Machine-learning estimates, not calculations

According to ML-predicted r2SCAN+rVV10, an inverse perovskite Ti3InN(100)/wurtz-stannite AgCd2GaS4(100) junction (remark: this method failed a lab check: work of separation) has an ideal work of separation (W_sep) of 2.01 J/m^2.
At the ML-predicted r2SCAN+rVV10 level, Fm-3m Pt(111) on I4/mmm NbPd3(101) shows an ideal work of separation (W_sep) of 5.67 J/m^2.